Machine-learning estimates, not calculations

compound, method, remark, result
cubic Ag(111)/hexagonal Mg(0001) interface, ML-r2SCAN+rVV10, -, work of separation per unit area 1.79 J/m^2
film of Ce(001) on IrO2(110), ML-r2SCAN+rVV10, "this method has passed no lab check, and failed one on pairs that react", interface separation energy 5.55 J/m^2
Fm-3m RbF(100) on P-6m2 GaSe(0001), ML-r2SCAN+rVV10, -, work of separation per unit area 0.17 J/m^2
tetragonal CuAl2(211)/cubic CdSe(110) interface, ML-r2SCAN+rVV10, this method failed a lab check: work of separation, work of separation per unit area 0.9 J/m^2
P63/mcm Ti5Si3(10-10) on Fm-3m SrF2(110), ML-r2SCAN+rVV10, this method failed a lab check: work of separation, work of separation per unit area 1.42 J/m^2
cubic Cs2TeBr6(100)/hexagonal GaN(11-20) interface, ML-r2SCAN+rVV10, -, work of separation per unit area 0.28 J/m^2
Fm-3m TaC(100) on Fm-3m Co2FeSi(110), ML-r2SCAN+rVV10, -, work of separation per unit area 3.04 J/m^2
film of Ca(111) on CaO(110), ML-r2SCAN+rVV10, this method failed a lab check: a work of adhesion's change between two substrates, interface separation energy 1.29 J/m^2
monoclinic Ni3Sn4(001)/orthorhombic TiGe2(111) interface, ML-r2SCAN+rVV10, -, work of separation per unit area 1.69 J/m^2
cubic DyH2(111)/rhombohedral KLaO2(0001) interface, ML-r2SCAN+rVV10, this method failed a lab check: work of separation, work of separation per unit area 0.15 J/m^2
tetragonal FePd(001)/orthorhombic WTe2(001) interface, ML-r2SCAN+rVV10, -, work of separation per unit area 1.54 J/m^2
Pm-3m MgAg(110) on Fm-3m YB12(111), ML-r2SCAN+rVV10, -, work of separation per unit area 2.9 J/m^2
cubic TaN(100)/cubic ZnSe2(100) interface, ML-r2SCAN+rVV10, this method failed a lab check: work of separation, work of separation per unit area 1.7 J/m^2
cubic YbIn(110)/cubic BAs(110) interface, ML-r2SCAN+rVV10, this method failed a lab check: work of separation, work of separation per unit area 1.76 J/m^2
cubic PaAs(100)/hexagonal Hf(10-11) interface, ML-r2SCAN+rVV10, -, work of separation per unit area 2.74 J/m^2
TaN(10-11) [P-6m2]/W(110) [Im-3m] interface, ML-r2SCAN+rVV10, -, work of separation per unit area 4.76 J/m^2
hexagonal TaB2(10-11)/cubic Cs(110) interface, ML-r2SCAN+rVV10, -, work of separation per unit area 0.83 J/m^2
tetragonal CuAu(101)/hexagonal TiB2(10-12) interface, ML-r2SCAN+rVV10, -, work of separation per unit area 3.08 J/m^2
tetragonal NiF2(100)/trigonal Tm2O2S(01-11) interface, ML-r2SCAN+rVV10, -, work of separation per unit area 0.82 J/m^2
Fd-3m Fe3O4(111) on Fm-3m Tl2PtCl6(111), ML-r2SCAN+rVV10, this method failed a lab check: work of separation, work of separation per unit area 1.24 J/m^2
cubic LiZn(111)/orthorhombic Cd2GeAs4(100) interface, ML-r2SCAN+rVV10, this method failed a lab check: work of separation, work of separation per unit area 1.22 J/m^2
TiSi2(111) [Fddd]/hexagonal Sm(0001) interface, ML-r2SCAN+rVV10, -, work of separation per unit area 2.67 J/m^2
cubic PdGa(100)/tetragonal Ti5Te4(100) interface, ML-r2SCAN+rVV10, -, work of separation per unit area 0.89 J/m^2
cubic TaIr3(111)/tetragonal NbPd3(001) interface, ML-r2SCAN+rVV10, -, work of separation per unit area 5.4 J/m^2
film of Rh(001) on Hf-terminated HfB2(0001), ML-r2SCAN+rVV10, "this method has passed no lab check, and failed one on pairs that react", interface separation energy 6.61 J/m^2
Fm-3m ScSb(100) on P-4m2 InGaP2(001) [zincblende (100)], ML-r2SCAN+rVV10, this method failed a lab check: work of separation, work of separation per unit area 1.27 J/m^2
film of Mg(0001) on B-terminated MgB2(10−14), ML-r2SCAN+rVV10, "this method has passed no lab check, and failed one on pairs that react", interface separation energy 1.58 J/m^2
cubic LaBi(100)/tetragonal MgF2(100) interface, ML-r2SCAN+rVV10, this method failed a lab check: work of separation, work of separation per unit area 0.69 J/m^2
cubic InP(111)B/tetragonal BaS3(100) interface, ML-r2SCAN+rVV10, -, work of separation per unit area 1.33 J/m^2
cubic Co2MnAl(111)/hexagonal NbAu2(10-10) interface, ML-r2SCAN+rVV10, -, work of separation per unit area 4.69 J/m^2
cubic MgAg(100)/rhombohedral Y6WO12(01-12) interface, ML-r2SCAN+rVV10, this method failed a lab check: work of separation, work of separation per unit area 1.04 J/m^2
cubic ZnS(110)/monoclinic InNbO4(110) interface, ML-r2SCAN+rVV10, -, work of separation per unit area 1.22 J/m^2